BiInO3 (No. 73) by ML-HSE06 hybrid DFT -> estimated Eg 3.42 eV
a-Ta47P53 by ML-r2SCAN meta-GGA (remark: a learned potential made the glass; the modulus is about 15% above a fully relaxed glass's) -> modulus of elasticity 169 GPa
FeHg2(112) (No. 123) by ML-RPBE -> adsorption energy of OH calculated with the RPBE functional -0.05 eV
amorphous 88.3TeO2·11.7Al2O3 by ML-r2SCAN meta-GGA (remark: a learned potential made the glass) -> zero-frequency dielectric constant 17.1